Learned estimates of DFT results for materials that may not exist (not calculations):

ML-r2SCAN predicts that Zr2SnN (P63/mmc) has an average interband dielectric loss factor ε″ over the 800–2500 nm band of 28.9.
ML-r2SCAN predicts that Y2PtCo10 (Pbam) has an average interband dielectric loss factor ε″ over the 800–2500 nm band of 49.8.
ML-r2SCAN gives Y11Pd4Al9 (Cmmm) an average interband dielectric loss factor ε″ over the 800–2500 nm band of 33.0.
ML-r2SCAN gives Pd2InMg (P4/mmm) an average interband dielectric loss factor ε″ over the 800–2500 nm band of 7.1.
ML-r2SCAN predicts that Sr2Au4Hg3Al (P-4m2) has an average interband dielectric loss factor ε″ over the 800–2500 nm band of 41.3.
ML-r2SCAN gives ZnTiRhIn (P4mm) an average interband dielectric loss factor ε″ over the 800–2500 nm band of 39.3.
ML-r2SCAN gives Ti2Nb2GaN3 (P63/mmc) an average interband dielectric loss factor ε″ over the 800–2500 nm band of 44.1.
ML-r2SCAN gives Ta6CrRu5 (Immm) an average interband dielectric loss factor ε″ over the 800–2500 nm band of 39.6.
ML-r2SCAN gives Ca9Zn27In4Cu2 (Pmmm) an average interband dielectric loss factor ε″ over the 800–2500 nm band of 52.6.
ML-r2SCAN predicts that SrPdCu (C2/m) has an average interband dielectric loss factor ε″ over the 800–2500 nm band of 23.0.
ML-r2SCAN predicts that Sr3Ni4Ta4 (Immm) has an average interband dielectric loss factor ε″ over the 800–2500 nm band of 29.5.
ML-r2SCAN gives Pt2GaSi (Fm-3m) an average interband dielectric loss factor ε″ over the 800–2500 nm band of 19.6.
ML-r2SCAN gives HoZn5Sn2Ir6 (Pm-3m) an average interband dielectric loss factor ε″ over the 800–2500 nm band of 29.6.
ML-r2SCAN predicts that pyrochlore Ca2Ir2O7 has an average interband dielectric loss factor ε″ over the 800–2500 nm band of 18.4.
ML-r2SCAN gives Mg3Ta12Al6Cu2Ni (Pmmm) an average interband dielectric loss factor ε″ over the 800–2500 nm band of 44.8.
ML-r2SCAN gives CaLaCuIn (F-43m) an average interband dielectric loss factor ε″ over the 800–2500 nm band of 21.9.
ML-r2SCAN gives CaAu4ZnPt2 (R-3m) an average interband dielectric loss factor ε″ over the 800–2500 nm band of 37.0.
ML-r2SCAN gives GdAgGe (P-62m) an average interband dielectric loss factor ε″ over the 800–2500 nm band of 18.9.
ML-r2SCAN gives Ag5SeF4 (I4/m) an average interband dielectric loss factor ε″ over the 800–2500 nm band of 3.2.
ML-r2SCAN gives SrMg2Au2B2 (R-3m) an average interband dielectric loss factor ε″ over the 800–2500 nm band of 23.1.
ML-r2SCAN gives Ba6Ni2Ag (P-31m) an average interband dielectric loss factor ε″ over the 800–2500 nm band of 23.8.
ML-r2SCAN predicts that MnCu2Si3Ni6 (P-6m2) has an average interband dielectric loss factor ε″ over the 800–2500 nm band of 36.6.
ML-r2SCAN gives Fe3B2Cu4 (Immm) an average interband dielectric loss factor ε″ over the 800–2500 nm band of 41.0.
ML-r2SCAN predicts that orthorhombic Er5Si4 has an average interband dielectric loss factor ε″ over the 800–2500 nm band of 23.7.